Values estimated by a neural network.

formula  symmetry  system  functional  remark  result
crystalline Sc3W–amorphous hafnium oxide interface, with 7 interfacial O atoms per nm²  -  -  ML-r2SCAN meta-GGA  a learned potential made the glass; this method failed a lab check  effective work function 3.38 eV
bilayer NiSbSe3  -  -  ML-r2SCAN+rVV10  this method failed a lab check  work of separation 0.377 J/m²
hexagonal Cu3In3Nb3Ta3C5  P6_3mc  -  ML-DFT (PBEsol)  -  shear modulus 94 GPa
amorphous Si7C3 (density 2.449 g/cm³)  -  -  ML-r2SCAN+rVV10  a learned potential made the glass  formation energy 0.27 eV/atom
Sr2SiO4  P21/c  Na on Sr's site, in the growth that favours it most  ML-r2SCAN with HSE06 band edges  further charges may be stable  formation energy with Fermi level in mid gap -0.76 eV
orthorhombic AgCsF7  Pnma  (210) surface  ML-r2SCAN+rVV10  -  surface energy 0.18 J/m²
cubic Pr6SeO12  Pm-3n  -  ML-HSE06 hybrid DFT  -  electronic permittivity 4.00
orthorhombic Mo3B4  Immm  -  ML-r2SCAN meta-GGA  -  plasma energy in r2SCAN 6.25 eV
hexagonal CoSr3  P6_322  -  ML-r2SCAN meta-GGA  -  formation energy 0.19 eV per atom
triclinic MnHg3O4  P1  (1-10) surface  ML-r2SCAN meta-GGA  -  surface energy 0.33 J/m²
Ti8Co3Ru3Pt2  R-3m  -  ML-r2SCAN meta-GGA  -  shear modulus 82 GPa
amorphous Ge-Mg-O-N (cation ratio Ge:Mg = 82:18, N/(N+O) = 0.06)  -  -  ML-r2SCAN with HSE06's shift  a learned potential made the glass; this method failed a lab check  predicted Tauc gap 4.09 eV
LaInxY1−xO3 (x = 0.5)/BaZrxTi1−xO3 (x = 0.25) heterojunction, (001) orientation, at the in-plane lattice constant of KNbO3  -  -  an ML model of a dielectric-dependent hybrid + spin-orbit coupling  this method failed a lab check  hole barrier from the first layer into the second -0.02 eV
triclinic BaV2P4O14  P-1  -  ML-r2SCAN+U  without LO-TO splitting  highest zone-center phonon frequency 1237 cm⁻¹
orthorhombic FeFr2S2  Ibam  300 K  ML-r2SCAN+rVV10  -  isotopically pure lattice thermal conductivity 1.08 W/(m K)
trigonal Ca2LaAs2  P-3m1  -  ML-r2SCAN meta-GGA  -  formation energy -1.39 eV per atom